Machine-learning estimates, not calculations

With ML-estimated r2SCAN+rVV10, we obtain for Pt2Si (112) grown on CaMg2As2 (10-11) (remark: this method failed a lab check: work of separation) a work of separation of 1.38 J/m².

Calculations on I4/m Nb4N5(100) on Im-3m Fe(110) with ML-estimated r2SCAN+rVV10 yield a work of separation of 2.78 J/m².

Calculations on Ru5Si3 (010) grown on ZrGe (001) with ML-estimated r2SCAN+rVV10 yield a work of separation of 3.32 J/m².

With ML-estimated r2SCAN+rVV10, we obtain for NbIr (110) grown on Ge (111) (remark: this method failed a lab check: work of separation) a work of separation of 3.2 J/m².

With ML-estimated r2SCAN+rVV10, we obtain for ScRh3 (111) grown on Cr2AlC (0001) a work of separation of 5.46 J/m².

Calculations on Ti (0001) grown on RbN3 (001) with ML-estimated r2SCAN+rVV10 (remark: this method failed a lab check: work of separation) yield a work of separation of 2.61 J/m².

With ML-estimated r2SCAN+rVV10, we obtain for CuInSe2 (101) grown on LiAlSi (110) a work of separation of 1.05 J/m².

Calculations on Ho (10-11) grown on YSb (100) with ML-estimated r2SCAN+rVV10 yield a work of separation of 1.68 J/m².

Calculations on Cu2HgSiSe4 (010) grown on HgF2 (111) with ML-estimated r2SCAN+rVV10 yield a work of separation of 0.72 J/m².

Calculations on Cmcm HfSi2(010) on Pmc21 AlInN2(010) [wurtzite (10-10)] with ML-estimated r2SCAN+rVV10 (remark: this method failed a lab check: work of separation) yield a work of separation of 2.57 J/m².

With ML-estimated r2SCAN+rVV10, we obtain for TaSe3 (10-2) grown on cubic C (110) (remark: this method failed a lab check: work of separation) a work of separation of 1.2 J/m².

With ML-estimated r2SCAN+rVV10, we obtain for Pbam Ca2SnO4(101) on P-4m2 HgCdTe2(100) [zincblende (110)] a work of separation of 0.63 J/m².